| Formula | Theory | Remark | φBn [eV] |
|---|---|---|---|
| orthorhombic CaAg(111)/monoclinic BiSe2(100) Schottky contact | ML-r2SCAN+rVV10 with HSE06 band edges | this method failed a lab check | 0.28 |
| WC-type MoP(10-11)/rhombohedral BaTiF6(10-10) Schottky contact | ML-r2SCAN+rVV10 with HSE06 band edges | this method failed a lab check | 0.52 |
| cubic NdSe(100)/trigonal Se(10-10) Schottky contact, coincidence cell 2 | ML-r2SCAN+rVV10 with HSE06 band edges | this method failed a lab check; 4f levels left out | 0.89 |
| Fm-3m Au(100) on Cmcm Sr2Ta2O7(010) | ML-r2SCAN+rVV10 with HSE06 band edges | this method failed a lab check | 1.17 |
| hexagonal MoC(10-10)/cubic AlP(110) Schottky contact | ML-r2SCAN+rVV10 with HSE06 band edges | this method failed a lab check | 0.40 |
| cubic VH2(111)/tetragonal ZnGa2Se4(100) Schottky contact | ML-r2SCAN+rVV10 with HSE06 band edges | this method failed a lab check | 0.98 |
| tetragonal InBi(001)/tetragonal K2MgH4(001) Schottky contact | ML-r2SCAN+rVV10 with HSE06 band edges | this method failed a lab check | 3.92 |
| hexagonal Ti3Se4(10-10)/cubic C(100) Schottky contact, coincidence cell 4 | ML-r2SCAN+rVV10 with HSE06 band edges | this method failed a lab check | 4.10 |
| WC-type MoP(10-11)/orthorhombic BaB2Se6(001) Schottky contact | ML-r2SCAN+rVV10 with HSE06 band edges | this method failed a lab check | 1.33 |
| fcc Pd(100)/InSe(0001) [P-6m2] Schottky contact | ML-r2SCAN+rVV10 with HSE06 band edges | this method failed a lab check | 0.21 |
| Fm-3m Pt(100) on Pm-3m HgTiO3(100) | ML-r2SCAN+rVV10 with HSE06 band edges | this method failed a lab check | 0.30 |
| C15 ScNi2(100)/cubic Sc2O3(100) Schottky contact | ML-r2SCAN+rVV10 with HSE06 band edges | this method failed a lab check | 1.10 |
| bcc Ta(110)/tetragonal Ca4As2O(001) Schottky contact | ML-r2SCAN+rVV10 with HSE06 band edges | this method failed a lab check | -0.03 |
| Cmcm ZrGe2(010) on P63/mmc MnTe(10-10) | ML-r2SCAN+rVV10 with HSE06 band edges | this method failed a lab check | 0.74 |
| I4/mcm Hf2Ge(211) on I4/mmm KrF2(112) | ML-r2SCAN+rVV10 with HSE06 band edges | this method failed a lab check | 0.71 |
| tetragonal Sn(100)/cubic BeS(100) Schottky contact | ML-r2SCAN+rVV10 with HSE06 band edges | this method failed a lab check | 2.12 |
| cubic YP(100)/perovskite YScO3(100) Schottky contact | ML-r2SCAN+rVV10 with HSE06 band edges | this method failed a lab check | 2.81 |
| α-Ti3SiC2(0001)/BAlO3(11-20) [P6_3/mmc] Schottky contact | ML-r2SCAN+rVV10 with HSE06 band edges | this method failed a lab check | 2.36 |
| rhombohedral Y2C(10-14)/mullite-type Bi2Al4O9(010) Schottky contact | ML-r2SCAN+rVV10 with HSE06 band edges | this method failed a lab check | 0.41 |
| cubic Fe(111)/GaSe(0001) [P6_3/mmc] Schottky contact | ML-r2SCAN+rVV10 with HSE06 band edges | this method failed a lab check | 0.51 |
| monoclinic Ni3Sn4(100)/hexagonal BeO(11-20) Schottky contact, coincidence cell 3 | ML-r2SCAN+rVV10 with HSE06 band edges | this method failed a lab check | 4.74 |
| orthorhombic Pd7Se4(100)/rhombohedral Ca2PI(0001) Schottky contact | ML-r2SCAN+rVV10 with HSE06 band edges | this method failed a lab check | 1.51 |
| hexagonal LaCu2(0001)/hexagonal TlInS2(10-10) Schottky contact | ML-r2SCAN+rVV10 with HSE06 band edges | this method failed a lab check | -0.16 |
| P-31c Ti3O(0001) on Pnma CuSbS2(001) | ML-r2SCAN+rVV10 with HSE06 band edges | this method failed a lab check | 0.65 |
| I4/m Hf5Te4(110) on F-43m LuNiSb(110) | ML-r2SCAN+rVV10 with HSE06 band edges | this method failed a lab check | 0.30 |
| Pm-3m TaIr3(110) on P4mm PbTiO3(100) | ML-r2SCAN+rVV10 with HSE06 band edges | this method failed a lab check | 0.53 |
| hexagonal Be(0001)/tetragonal MgSiAs2(101) Schottky contact | ML-r2SCAN+rVV10 with HSE06 band edges | this method failed a lab check | 0.92 |
| fcc Th(100)/zinc-blende ZnTe(100) Schottky contact | ML-r2SCAN+rVV10 with HSE06 band edges | this method failed a lab check | 1.10 |
| tetragonal Nb5Te4(110)/tetragonal Sr2TiO4(110) Schottky contact | ML-r2SCAN+rVV10 with HSE06 band edges | this method failed a lab check | 0.14 |
| Cmcm HfGe2(021) on P42/mnm MgF2(101), fit 2 | ML-r2SCAN+rVV10 with HSE06 band edges | this method failed a lab check | 3.30 |
| hexagonal C(0001)/cubic GaSb(110) Schottky contact, coincidence cell 2 | ML-r2SCAN+rVV10 with HSE06 band edges | this method failed a lab check | 0.58 |
| cubic Nb3Pt(110)/hexagonal Si3N4(10-10) Schottky contact | ML-r2SCAN+rVV10 with HSE06 band edges | this method failed a lab check | 3.23 |